Approximate values: calculated results with some random noise added.

Question: For B migration by the interstitial mechanism in MgO (Fm-3m, rock-salt, charge -1, unpaired electrons: 2), what is the migration barrier (in all three dimensions) in approximate HSE? Answer: 3.55 eV.
This section concerns P on In's site next to Zn on In's site in zinc-blende InP (F-43m), whose transition level above valence band (+1/0) in approximate r²SCAN is about 1.14 eV.
Estimated binding energy (positive if they attract) (between neutral defects) for oxygen incorporated on the sulfur sublattice paired with selenium incorporated on the sulfur sublattice in molybdenite (molybdenum disulfide) (No. 194) (approximate HSE): about 0.64 eV.
Approximate HSE metastable transition level below conduction band (+6/+5) for aluminum incorporated on the silicon sublattice paired with nitrogen incorporated on the oxygen sublattice in zirconium silicate (No. 141) (remark: Al_Si–N_O(+6) has rearranged away from the named sites; Al_Si–N_O(+6) may not be converged): about 4.81 eV.
The electron barrier from the lower sheet into the upper for a ZrSeS/tungsten ditelluride heterobilayer (remark: unreliable, as it has next to no gap), according to approximate r2SCAN+rVV10 with HSE06 band edges, is -1.15 eV.
The approximate r²SCAN result for the energy relative to the main interface site (in place of Si, in the second atomic layer of Si) of substitutional Bi on the Si site at the GaP/Si(001) interface (1.69×10¹⁴ per cm²) is about -0.04 eV.
The predicted segregation energy (from the interior of Ge) for Te substituting for Ge or Si at the interface of Ge grown on Si0.25Ge0.75(001) (0.79×10¹⁴ per cm²) (remark: the alloy is an ordered stand-in), using approximate r²SCAN, is about -0.02 eV.
Next is substitutional Sb on Si site 1 of plane 5, with 4 Si nearest neighbors, in sample 14 of an amorphous Ti0.50Si0.50 contact to Si, where approximate HSE06 (Ansatz, unrelaxed, k points: 2, spin orbit: False) puts the shift of the electron barrier at about -0.83 eV.
In the approximate HSE description of gallium incorporated on the tin sublattice paired with gallium incorporated on the tin sublattice in alpha-tin monoxide (No. 129), the binding energy (positive if they attract) (between neutral defects) is 0.34 eV.
